Machine-learning estimates, not calculations

Compound & Symmetry & System & Functional & Remark & Result \\
\hline
4H-SiC & P6$_{3}$mc, hexagonal & complex formed by phosphorus at the carbon position and zinc at the carbon position & ML-predicted HSE06 hybrid DFT & shallow levels aren't counted & ε(2+/+) − E$_{v}$ 0.34 eV \\
c-Si & - & complex formed by a fluorine interstitial and an iron interstitial & ML-estimated HSE06 hybrid DFT & shallow levels aren't counted & ε(2+/+) − E$_{v}$ 0.1 eV \\
alpha-quartz SiO2 & P3221 & Be on Si's site next to Hf on Si's site & ML-HSE06 hybrid DFT & shallow levels aren't counted & ε(-/2-) − E$_{v}$ 3.35 eV \\
α-Al$_{2}$O$_{3}$ & R$\bar{3}$c, rhombohedral & complex formed by fluorine at the oxygen position and sulfur at the oxygen position & estimated HSE06 hybrid DFT & shallow levels aren't counted & ε(3+/2+) − E$_{v}$ 1.27 eV \\